At the ML-DFT-r2SCAN level, zinc oxide (0001) contacted by vanadium nitride shows an interfacial energy of -0.84 J/m².

At the ML-DFT-r2SCAN level, cadmium sulfide (10-10) contacted by lanthanum monosilicide shows an interfacial energy of -1.63 J/m².

According to ML-DFT-r2SCAN, gallium phosphide (110) contacted by strontium monosilicide has an interfacial energy of -0.29 J/m².

According to ML-DFT-r2SCAN, aluminum antimonide (110) contacted by copper diselenide has an interfacial energy of -0.29 J/m².